Surrogate-model predictions

{"compound": "β-Ga2O3", "system": "S_O–Cl_i center", "method": "ML-estimated hybrid DFT (HSE06)", "pair binding energy (positive if bound) for S_O^{0} + Cl_i^{-} ⇌ (S_O–Cl_i)^{-} [eV]": 0.23}
{"compound": "polar orthorhombic HfO2", "space_group": "Pca2_1, #29", "system": "Y_Hf–O_i center", "method": "ML-predicted hybrid DFT (HSE06)", "pair binding energy (positive if bound) for Y_Hf^{-} + O_i^{2+} ⇌ (Y_Hf–O_i)^{+} [eV]": 0.73}
{"compound": "hexagonal La2O3", "space_group": "P-3m1", "system": "C on O's site next to Sr on La's site", "method": "ML-estimated hybrid DFT (HSE06)", "pair binding energy (positive if bound) for neutral defects [eV]": 2.87}
{"compound": "BN", "space_group": "F-43m", "system": "Mg on B's site next to interstitial vanadium (V, which isn't a vacancy)", "method": "surrogate hybrid DFT (HSE06)", "pair binding energy (positive if bound) for neutral defects [eV]": 5.55}
{"compound": "β-Si3N4", "space_group": "P6_3/m, #176", "system": "Be_Si–Ca_Si center", "method": "ML-predicted hybrid DFT (HSE06)", "pair binding energy (positive if bound) for Be_Si^{2-} + Ca_Si^{-} ⇌ (Be_Si–Ca_Si)^{3-} [eV]": -0.19}
{"compound": "wurtzite ZnO", "space_group": "P6_3mc, #186", "system": "Mg_Zn–F_i center", "method": "estimated hybrid DFT (HSE06)", "pair binding energy (positive if bound) for EF at the CBM [eV]": 0.3}
{"compound": "3C-SiC", "space_group": "F-43m, #216", "system": "Na_C–F_i center", "method": "ML-hybrid DFT (HSE06)", "pair binding energy (positive if bound) for Na_C^{+} + F_i^{-} ⇌ (Na_C–F_i)^{0} [eV]": 2.1}
{"compound": "diamond cubic Si", "space_group": "Fd-3m", "system": "Ga on Si's site next to Mg on Si's site", "method": "ML-hybrid DFT (HSE06)", "pair binding energy (positive if bound) for Ga_Si^{-} + Mg_Si^{0} ⇌ (Ga_Si–Mg_Si)^{-} [eV]": 0.91}
{"compound": "wurtzite GaN", "space_group": "P6_3mc, #186", "system": "C_Ga–C_i center", "method": "surrogate hybrid DFT (HSE06)", "pair binding energy (positive if bound) for C_Ga^{+} + C_i^{-} ⇌ (C_Ga–C_i)^{0} [eV]": 3.41}
{"compound": "hafnon (HfSiO4)", "system": "P_Si–F_i center", "method": "estimated hybrid DFT (HSE06)", "pair binding energy (positive if bound) for neutral defects [eV]": 5.72}
{"compound": "argutite (GeO2)", "system": "Na_Ge–C_i center", "method": "ML-predicted hybrid DFT (HSE06)", "pair binding energy (positive if bound) for Na_Ge^{3-} + C_i^{2+} ⇌ (Na_Ge–C_i)^{-} [eV]": 3.64}
{"compound": "2H-AlN", "system": "Mo_Al–Zn_Al center", "method": "ML-hybrid DFT (HSE06)", "pair binding energy (positive if bound) for Mo_Al^{2+} + Zn_Al^{-} ⇌ (Mo_Al–Zn_Al)^{+} [eV]": 1.11}
{"compound": "baddeleyite (ZrO2)", "system": "La_Zr–Cu_i center", "method": "estimated hybrid DFT (HSE06)", "pair binding energy (positive if bound) for La_Zr^{-} + Cu_i^{2+} ⇌ (La_Zr–Cu_i)^{+} [eV]": 0.57}
{"compound": "ZrHfO4", "space_group": "Pc, #7", "system": "V_Zr–N_i center, alloy with ordered site occupancy", "method": "ML-predicted hybrid DFT (HSE06)", "pair binding energy (positive if bound) for V_Zr^{4-} + N_i^{+} ⇌ (V_Zr–N_i)^{3-} [eV]": 2.5}
{"compound": "InGaZnO4", "space_group": "P2/m", "system": "Na on Zn's site next to W on In's site, an ordered alloy", "method": "surrogate hybrid DFT (HSE06)", "pair binding energy (positive if bound) for neutral defects [eV]": 2.99}
{"compound": "theta-Al2O3", "system": "Ag_Al–F_i center", "method": "ML-estimated hybrid DFT (HSE06)", "pair binding energy (positive if bound) for Ag_Al^{-} + F_i^{-} ⇌ (Ag_Al–F_i)^{2-} [eV]": 0.25}
{"compound": "CuAu-I ordered GaInAs2", "system": "La_Ga–Te_As center, alloy with ordered site occupancy", "method": "surrogate hybrid DFT (HSE06)", "pair binding energy (positive if bound) for neutral defects [eV]": 0.03}
{"compound": "rutile SnO2", "system": "F_O–Zr_Sn center", "method": "surrogate hybrid DFT (HSE06)", "pair binding energy (positive if bound) for neutral defects [eV]": 0.18}
{"compound": "C", "space_group": "Fd-3m", "system": "Mn on C's site next to Si on C's site", "method": "ML-predicted hybrid DFT (HSE06)", "pair binding energy (positive if bound) for Mn_C^{0} + Si_C^{0} ⇌ (Mn_C–Si_C)^{0} [eV]": -0.89}
{"compound": "rocksalt MgO", "system": "Ba_Mg–La_Mg center", "method": "ML-hybrid DFT (HSE06)", "pair binding energy (positive if bound) for neutral defects [eV]": 0.16}
{"compound": "cubic Sc2O3", "space_group": "Ia-3", "system": "Be on Sc's site next to interstitial Mn", "method": "ML-predicted hybrid DFT (HSE06)", "pair binding energy (positive if bound) for neutral defects [eV]": 4.29}
{"compound": "zincblende GaAs", "space_group": "F-43m, #216", "system": "Mg_Ga–F_i center", "method": "surrogate hybrid DFT (HSE06)", "pair binding energy (positive if bound) for Mg_Ga^{-} + F_i^{-} ⇌ (Mg_Ga–F_i)^{2-} [eV]": 0.01}
{"compound": "alpha-quartz SiO2", "space_group": "P3_221, #154", "system": "Ga_Si–C_i center", "method": "ML-hybrid DFT (HSE06)", "pair binding energy (positive if bound) for Ga_Si^{-} + C_i^{0} ⇌ (Ga_Si–C_i)^{-} [eV]": 0.46}
{"compound": "wurtzite BeO", "space_group": "P63mc", "system": "La on Be's site next to interstitial F", "method": "ML-predicted hybrid DFT (HSE06)", "pair binding energy (positive if bound) for La_Be^{+} + F_i^{0} ⇌ (La_Be–F_i)^{+} [eV]": 1.04}
{"compound": "zincblende ZnSe", "space_group": "F-43m, #216", "system": "C_Se–H_i center", "method": "surrogate hybrid DFT (HSE06)", "pair binding energy (positive if bound) for C_Se^{-} + H_i^{+} ⇌ (C_Se–H_i)^{0} [eV]": 1.87}
{"compound": "Si2N2O", "space_group": "Cmc21", "system": "P on Si's site next to interstitial Cr", "method": "surrogate hybrid DFT (HSE06)", "pair binding energy (positive if bound) for P_Si^{+} + Cr_i^{2+} ⇌ (P_Si–Cr_i)^{3+} [eV]": -1.56}
{"compound": "2H-WS2", "space_group": "P6_3/mmc, #194", "system": "Al_W–Cl_i center", "method": "estimated hybrid DFT (HSE06)", "pair binding energy (positive if bound) for Al_W^{-} + Cl_i^{+} ⇌ (Al_W–Cl_i)^{0} [eV]": 1.38}
{"compound": "diamond-cubic Ge", "system": "O_i–O_i center", "method": "ML-predicted hybrid DFT (HSE06)", "pair binding energy (positive if bound) for neutral defects [eV]": 0.6}
{"compound": "rutile TiO2", "system": "As_O–Lu_Ti center", "method": "ML-predicted hybrid DFT (HSE06)", "pair binding energy (positive if bound) for As_O^{3+} + Lu_Ti^{-} ⇌ (As_O–Lu_Ti)^{2+} [eV]": 0.37}
{"compound": "molybdenite (MoS2)", "space_group": "P6_3/mmc, #194", "system": "Li_Mo–Cu_i center", "method": "ML-hybrid DFT (HSE06)", "pair binding energy (positive if bound) for Li_Mo^{3-} + Cu_i^{+} ⇌ (Li_Mo–Cu_i)^{2-} [eV]": 1.93}